Output of a DFT surrogate for possibly hypothetical materials (not calculations).

| crystal | symmetry | method | estimated electronic band gap Eg with SOC included [eV] |
|---|---|---|---|
| monoclinic Rb(XeF₂)₃(AsF₆) | P2₁ | ML-DFT-HSE06 | 4.7 |
| monoclinic Y₂Ag₂Te₃S | Cm | ML-r2SCAN+rVV10 | 0.9 |
| Sr2RuRhF11 | C2/m | ML-DFT-r2SCAN | 0.7 |
| trigonal NiPa₂O₆ | P-31m | ML-DFT-HSE06 | 4.2 |